Machine-learning estimates, not calculations

* Pm-3m ScPt(111) on Fm-3m PtIn2(111): estimated r2SCAN+rVV10 separation work 2.58 J m⁻²
* Si3Ge(110) [diamond structure (100)]/Li2Te(111): estimated r2SCAN+rVV10 separation work 0.64 J m⁻²
* AuSn(10-11)/TaNi2(001): estimated r2SCAN+rVV10 separation work 3.38 J m⁻²
* Tm(10-10)/Ca4Sb2O(001): estimated r2SCAN+rVV10 (remark: this method failed a lab check: work of separation) separation work 1.05 J m⁻²
* TaSe3(001)/HgIn(01-12): estimated r2SCAN+rVV10 separation work 0.72 J m⁻²
* SrAs(10-10)/TiPtGe(110): estimated r2SCAN+rVV10 separation work 2.11 J m⁻²
* P6/mmm LaGa2(10-11) on I4/mcm CoSn2(100): estimated r2SCAN+rVV10 separation work 1.85 J m⁻²
* Nb3Te4(10-10)/Lu(10-10): estimated r2SCAN+rVV10 separation work 2.23 J m⁻²
* CoSi(100)/NbB(010): estimated r2SCAN+rVV10 separation work 4.18 J m⁻²
* BaNb7O9(001)/CoGa(110): estimated r2SCAN+rVV10 separation work 1.5 J m⁻²
* Pmmn Cu3Sn(100) on P63/mmc Ta2AlC(0001): estimated r2SCAN+rVV10 separation work 3.78 J m⁻²
* Co2B(211)/Ag2BaSnSe4(001): estimated r2SCAN+rVV10 (remark: this method failed a lab check: work of separation) separation work 1.63 J m⁻²
* LaRh(001)/body-centered cubic W(110): estimated r2SCAN+rVV10 separation work 3.22 J m⁻²
* P63/m Si3N4(0001) on R-3m CdCl2(0001): estimated r2SCAN+rVV10 separation work 0.33 J m⁻²
* Pm-3m YbHg(110) on Pnma MoGe2(001): estimated r2SCAN+rVV10 separation work 2.39 J m⁻²
* NiMnSb(100)/CaF2(110): estimated r2SCAN+rVV10 (remark: this method failed a lab check: work of separation) separation work 0.74 J m⁻²
* IrGe4(10-11)/Ag(110): estimated r2SCAN+rVV10 separation work 1.68 J m⁻²
* Pmn21 Cu2CdSiS4(010) on R-3 YI3(0001): estimated r2SCAN+rVV10 separation work 0.23 J m⁻²
* Ce(111) on LaOCl(001) (matlockite structure): estimated r2SCAN+rVV10 (remark: this method failed a lab check: a work of adhesion's change between two substrates) ideal work of separation (W_sep) 0.77 J m⁻²
* RhTe(10-10)/SrMg2Sb2(0001): estimated r2SCAN+rVV10 (remark: this method failed a lab check: work of separation) separation work 0.58 J m⁻²
* PrOCl(001)/BeO2H2(001): estimated r2SCAN+rVV10 separation work 0.39 J m⁻²
* R-3m CaCN2(01-12) on Pm-3m LaAlO3(110): estimated r2SCAN+rVV10 separation work 1.51 J m⁻²
* TmMg(110)/NdSb(100): estimated r2SCAN+rVV10 separation work 1.49 J m⁻²
* BeSe(100)/Li2Se(111): estimated r2SCAN+rVV10 separation work 0.78 J m⁻²
* Pd7Se2(001)/Sr3Ti2O7(001): estimated r2SCAN+rVV10 (remark: this method failed a lab check: work of separation) separation work 1.16 J m⁻²
* SrSn(111)/hexagonal YSi2(10-11): estimated r2SCAN+rVV10 separation work 1.16 J m⁻²
* TaB2(10-11)/SrBiO3(10-1): estimated r2SCAN+rVV10 (remark: this method failed a lab check: work of separation) separation work 2.78 J m⁻²
* I41/amd ScPO4(110) on I41/amd ZrSiO4(110): estimated r2SCAN+rVV10 separation work 1.38 J m⁻²
* SrPd2(110)/Nb2GaC(10-10): estimated r2SCAN+rVV10 separation work 2.27 J m⁻²
* Pt(001)/SrMoO3(110) (cubic perovskite structure) interface: estimated r2SCAN+rVV10 (remark: this method has passed no lab check, and failed one on pairs that react) ideal work of separation (W_sep) 2.28 J m⁻²
* LiI(110)/ZrCoBi(110): estimated r2SCAN+rVV10 separation work 1.16 J m⁻²
* NdSb(100)/Pa(110): estimated r2SCAN+rVV10 separation work 1.9 J m⁻²